Formula  Symmetry  System  Method  Remark  Result
Al4SiO8 (71-1)  C2/m  from the bulk band edges  ML-HSE  -  ionization potential 9.36 eV
Ag(100)/ML ZrSe2 contact  -  -  ML-r2SCAN+rVV10 with HSE06 band edges  this method failed a lab check  electron barrier 0.23 eV
LaAgMgTeO6  P2_1  -  ML-r²SCAN  -  static dielectric constant 15.2
ScInO3  R-3  antimony-on-scandium substitution, in the growth that favours it most  ML-r2SCAN with HSE06 band edges  further charges may be stable  formation energy with Fermi level in mid gap -0.44 eV
BaN2Ge2  P2_1/c  neutral germanium vacancy, Ge-rich  ML-r²SCAN  -  formation energy 2.12 eV
Ba2CrTaO6 (001)  C2/m  -  ML-r2SCAN+U  -  ionization potential 3.43 eV
amorphous Te69W15Ag9As7 oxide  -  -  ML-r2SCAN with HSE06's shift  a learned potential made the glass; this method failed a lab check  predicted Tauc gap 3.49 eV
Y2CoNi2Sn4As3  Amm2  -  ML-r2SCAN+rVV10  -  predicted band gap 0.00 eV
MnPt14Ge  P4/mmm  (101) surface  ML-RPBE  -  adsorption energy of N by RPBE 0.46 eV
Ag2ZnGeS4  Pc  silver vacancy hopping, ion charge: 1, path: the easiest  ML-HSE06 on a learned potential's paths  -  migration barrier 0.59 eV
amorphous Al27Te49S24  -  -  ML-r2SCAN+rVV10  a learned potential made the glass  density 4.37 g/cm³
Cs3WCl2F6 (010)  C2/m  from the bulk band edges  ML-r2SCAN+U  -  ionization potential 4.58 eV
Ca3Au2Ge3  Cmcm  -  ML-r²SCAN  -  shear modulus 36.5 GPa
tetragonal TiIr (101)  -  -  ML-r²SCAN  -  work function 4.30 eV
GaAu7Si2 (100)  I4/mmm  -  ML-r²SCAN  -  surface energy 0.75 J/m²
glassy 64.2MgO·30.5ZrO2·5.3Ga2O3  -  -  ML-r2SCAN+rVV10  a learned potential made the glass  formation energy -3.08 eV/atom